Rough figures, taken from calculations and perturbed at random.

Approximate r2SCAN+rVV10 with HSE06 band edges predicts the valence offset (film less substrate) for a Cmc2₁ Ge₂ON₂(010)/R-3m LiRhO₂(0001) heterostructure to be about -1.27 eV.
What does approximate r2SCAN+rVV10 with HSE06 band edges give for the valence offset (film less substrate) of a Cmcm BaPdS₂(010)/Cm ScAl₃N₄(010) [wurtzite (11-20)] heterostructure? about 0.94 eV.
Within approximate r2SCAN+rVV10 with HSE06 band edges, the valence offset (film less substrate) for I41/amd ScVO4(110) on I4/mmm Ca4Bi2O(001) comes to about -4.37 eV.
Checked the approximate r2SCAN+rVV10 with HSE06 band edges valence offset (film less substrate) for a Fm-3m cesium hydride (111)/C2/c neodymium niobate (22-1) heterostructure (remark: 4f levels left out) and got 4.60 eV.
Evaluating the valence offset (film less substrate) for a Fm-3m magnesium selenide (100)/P2₁/c lanthanum tantalate (100) heterostructure with approximate r2SCAN+rVV10 with HSE06 band edges gives about 3.80 eV.
The table lists the approximate r2SCAN+rVV10 with HSE06 band edges valence offset (film less substrate) for R-3m AgInO2(01-12) on P4/nmm LaSF(001) as about -0.16 eV.
In approximate r2SCAN+rVV10 with HSE06 band edges, the valence offset (film less substrate) associated with a C2/m nickel phosphorus trisulfide (001)/Fd-3m zinc ferrite (111) heterostructure is 0.0 eV.
